Surrogate-model predictions for possibly hypothetical materials (not calculations):

With ML-r²SCAN, we obtain for tetragonal Ba2PuHfN4 (barium plutonium hafnium nitride) (space group P4mm, #99) an electron effective mass of 1.47 m_e.

Calculations on In4SiGe2C2 (space group P63mc) with ML-r²SCAN yield an electron effective mass of 0.130 m_e.

With ML-r²SCAN+rVV10, we obtain for tetragonal CsNaTeBr6 (space group I-4, #82) an electron effective mass of 2.16 m_e.

With ML-r²SCAN, we obtain for TePRh (space group Pbca) an electron effective mass of 0.66 m_e.

Calculations on rhombohedral BaNi(SO4)2 (space group R-3, #148) with ML-r²SCAN+U yield an electron effective mass of 30 m_e.

Calculations on monoclinic In5Cl4F3 (space group C2/m, #12) with ML-r²SCAN yield an electron effective mass of 0.62 m_e.

With ML-r²SCAN+rVV10, we obtain for hexagonal difluorophenol (space group P6_3/mmc, #194) an electron effective mass of 3.9 m_e.

Calculations on KLi2YI6 (space group R3) with ML-r²SCAN+rVV10 yield an electron effective mass of 3.8 m_e.

With ML-r²SCAN, we obtain for monoclinic Sr3(SeO3)2F2 (space group C2/m, #12) an electron effective mass of 1.56 m_e.

With ML-r²SCAN+rVV10, we obtain for CsBa2SnS4Cl (space group I4/mcm) an electron effective mass of 0.61 m_e.

Calculations on rhombohedral OsSnF6 (osmium tin fluoride) (space group R-3, #148) with ML-r²SCAN yield an electron effective mass of 17.7 m_e.

With ML-HSE06 with spin-orbit coupling where it matters, over all directions, we obtain for KSnSbTe3 (space group P21/m) an electron effective mass of 0.249 m_e.